Machine-learning estimates, not calculations

Calculations on Cd(0001) in contact with Ta<sub>2</sub>C(01−11) (anti-CdI2 structure) with surrogate r²SCAN+rVV10 (remark: this method has passed no lab check, and failed one on pairs that react) yield a work of separation of 2.03 J/m2.

With surrogate r²SCAN+rVV10, we obtain for the NbSe<sub>2</sub>(0001) [P6<sub>3</sub>/mmc]/Dy(10-10) [P6<sub>3</sub>/mmc] interface a work of separation of 2.39 J/m2.

Calculations on the PdGa(110) [P2<sub>1</sub>3]/Ir(110) [Fm-3m] interface with surrogate r²SCAN+rVV10 yield a work of separation of 4.72 J/m2.

With surrogate r²SCAN+rVV10, we obtain for RuAl(110) on Ca-ended CaSnO3(010) (orthorhombic perovskite structure) (remark: this method failed a lab check: a work of adhesion's change between two substrates) a work of separation of 1.15 J/m2.